formula & symmetry & case & functional & median v_g (heat carriers) [km s⁻¹] \\
\hline
monoclinic ruthenium manganese fluoride (RuMnF₆) & P2₁/c & temperature: 300 K & ML-r2SCAN meta-GGA & 2.5 \\
hexagonal lanthanum cadmium aluminum sulfide (La₃CdAlS₇) & P6₃ & temperature: 300 K & ML-r2SCAN meta-GGA & 2.3 \\
orthorhombic Ge₂SiO₄ & Pbcn & temperature: 300 K & ML-r2SCAN+U & 2.6 \\
orthorhombic TlMgF₃ (thallium magnesium fluoride) & Cmcm & temperature: 300 K & ML-r2SCAN+U & 2.0 \\
monoclinic Ca₄NdO₁₀B₃ & Cm & temperature: 300 K & ML-r2SCAN meta-GGA & 2.6 \\
tetragonal barium gold sulfide (BaAu₂S₄) & I4₁/a & temperature: 300 K & ML-r2SCAN meta-GGA & 1.8 \\
triclinic RhTcBeMnF₁₂ & P1̄ & temperature: 300 K & ML-r2SCAN meta-GGA & 2.6 \\
triclinic LiPrSe₂O₈ & P1̄ & temperature: 300 K & ML-r2SCAN meta-GGA & 2.4 \\